A fitted model's guesses for possibly hypothetical materials (not first-principles results).

When Mn2V7SnMo2Pd (space group I-42m) is calculated with ML-r²SCAN, the elastic stiffness constant C33 is 258 GPa.
We ran ML-r²SCAN on Ti3O (space group R-3c) and found that its elastic stiffness constant C33 is 293 GPa.
We ran ML-r²SCAN on Nb2PtZn3 (space group P63/mmc) and found that its elastic stiffness constant C33 is 304 GPa.
When MnTl(SO4)H (space group P-1) is calculated with ML-r²SCAN+U, the elastic stiffness constant C33 is 48 GPa.
We ran ML-r²SCAN on TbSmHfO5 (space group Fmmm) and found that its elastic stiffness constant C33 is 267 GPa.
We ran ML-r²SCAN on Pm3Al9Si6C2 (space group Pm) and found that its elastic stiffness constant C33 is 177 GPa.
When SrIn2(As2O7)2 (space group C2/c) is calculated with ML-r²SCAN, the elastic stiffness constant C33 is 102 GPa.
We ran ML-r²SCAN on Nb4GeN2Te (space group P-6m2) and found that its elastic stiffness constant C33 is 273 GPa.
We ran ML-r²SCAN+rVV10 on ErTiSb (space group I4/mmm) and found that its elastic stiffness constant C33 is 160 GPa.
When CoO(OH) (space group Pmn21) is calculated with ML-r²SCAN+U, the elastic stiffness constant C33 is 377 GPa.
We ran ML-r²SCAN on Tl2AuAl (space group P4/mmm) and found that its elastic stiffness constant C33 is 67 GPa.
We ran ML-r²SCAN on CuAs2S6 (space group C2/c) and found that its elastic stiffness constant C33 is 36 GPa.
We ran ML-r²SCAN on MnPd2Pt3 (space group P4/mmm) and found that its elastic stiffness constant C33 is 266 GPa.
We ran ML-r²SCAN on ordered CoIn0.2Al0.8 (space group P4/mmm) and found that its elastic stiffness constant C33 is 266 GPa.
We ran ML-r²SCAN+rVV10 and r²SCAN on Ge11S14 (space group Amm2) and found that its elastic stiffness constant C33 is 41 GPa.
When B2Mo4Pd2O15 (space group C2/c) is calculated with ML-r²SCAN, the elastic stiffness constant C33 is 143 GPa.